Surrogate-model predictions

We ran ML-predicted r²SCAN+rVV10 on Ag (110) (Fm-3m)/Au (110) (Fm-3m) and found that its work of separation is 2.9 J/m². We ran ML-predicted r²SCAN+rVV10 on Nb2GaC (10-10) (P63/mmc)/Yb (110) (Fm-3m) and found that its work of separation is 1.8 J/m². When W (110) (Im-3m)/Hf5Ge3 (10-10) (P63/mcm) is calculated with ML-predicted r²SCAN+rVV10, the work of separation is 5.2 J/m². We ran ML-predicted r²SCAN+rVV10 on Fm-3m Ni(100) on R-3c Ba3W2O9(01-12) (remark: this method failed a lab check: work of separation) and found that its work of separation is 1 J/m². We ran ML-predicted r²SCAN+rVV10 on Ce(111) on TaC(001) (rock salt structure) (remark: this method has passed no lab check, and failed one on pairs that react) and found that its work of separation is 2.8 J/m². When Pnnm PtO2(010) on P-3m1 CaI2(0001) is calculated with ML-predicted r²SCAN+rVV10, the work of separation is 0.3 J/m². We ran ML-predicted r²SCAN+rVV10 on MgCl2 (0001) (P-3m1)/RuAs2 (001) (Pnnm) and found that its work of separation is 0.4 J/m². We ran ML-predicted r²SCAN+rVV10 on Pnma ZrGe(010) on Pm-3m PrCd(100) and found that its work of separation is 2.3 J/m².